Estimates from a network trained on simulations (not simulated directly):

ML-r²SCAN+rVV10 predicts that paired Hf-on-O and O-on-Hf antisites in C$_4$H$_4$O$_2$Hf$_2$ (space group P$\bar{1}$) (charge: 0) has a site-exchange energy for two neighboring atoms of 9.42 eV.